Estimates for ideal, clean interfaces

Formula & Method & Remark & Result \\
\hline
tetragonal BaNb4O6(100) grown on tetragonal Sn(101) & estimated r2SCAN+rVV10 & - & work of separation (WoS) 1.59 J m-2 \\
C15 HfMo2(110) grown on orthorhombic Sr2SnS4(100) & estimated r2SCAN+rVV10 & this method failed a lab check: work of separation & work of separation (WoS) 2.45 J m-2 \\
cubic MgAg(100) grown on hexagonal AuSn(10-11) & estimated r2SCAN+rVV10 & - & work of separation (WoS) 2.16 J m-2 \\
cubic Fe3O4(100) grown on orthorhombic SiSe2(110) & estimated r2SCAN+rVV10 & this method failed a lab check: work of separation & work of separation (WoS) 0.36 J m-2 \\
tetragonal Nb5Se4(100) grown on hexagonal Zr5Ge3(10-10) & estimated r2SCAN+rVV10 & - & work of separation (WoS) 1.59 J m-2 \\
body-centered tetragonal In(110) grown on tetragonal PdS(100) & estimated r2SCAN+rVV10 & this method failed a lab check: work of separation & work of separation (WoS) 1.58 J m-2 \\
C40 TaGe2(0001) grown on rhombohedral Bi2Te3(0001) & estimated r2SCAN+rVV10 & this method failed a lab check: work of separation & work of separation (WoS) 0.92 J m-2 \\
Na(110) on LiGaO2(010) (β-NaFeO2 structure) & estimated r2SCAN+rVV10 & this method failed a lab check: a work of adhesion's change between two substrates & interfacial cleavage energy 0.93 J m-2 \\
orthorhombic Pd2B(101) grown on tetragonal PbTiO3(100) & estimated r2SCAN+rVV10 & this method failed a lab check: work of separation & work of separation (WoS) 1.04 J m-2 \\
trigonal SiTe2(0001) grown on β-KBiS2(10-14) & estimated r2SCAN+rVV10 & this method failed a lab check: work of separation & work of separation (WoS) 0.32 J m-2 \\
rhombohedral KLaTe2(0001) grown on cubic GaN(110) & estimated r2SCAN+rVV10 & - & work of separation (WoS) 0.37 J m-2 \\
P4/nmm BaHI(001) on Fm-3m RbCl(100) & estimated r2SCAN+rVV10 & - & work of separation (WoS) 0.2 J m-2 \\